According to ML-r²SCAN+rVV10, amorphous Ge$_{0.4}$Te$_{0.18}$S$_{0.42}$ (remark: a learned potential made the glass) has a Young's modulus of 23.9 GPa.